Task: estimate the ML-r2SCAN+rVV10 result for a film of Co(10-10) [P63/mmc] on KLaS2(10-11) [R-3m] (remark: this method failed a lab check).
Answer: work of interfacial separation 1.2 J/m^2

Q: What does ML-r2SCAN+rVV10 give for amorphous Si67Al33 oxynitride with 29% N (remark: a learned potential made the glass)?
A: The formation energy is -2.4 eV/atom.

Q: What does ML-HSE06 + spin-orbit coupling give for SiGe (25% Ge)/SiGe (90.625% Ge) on a (001) Ge substrate (remark: this method failed a lab check)?
A: The VBO (Si0.75Ge0.25 − Si0.09375Ge0.90625) is -0.3 eV.

Task: estimate the ML-r2SCAN+U result for Pb2Mn2CdO9 (Pbcm).
Answer: hole eff. mass 4 mₑ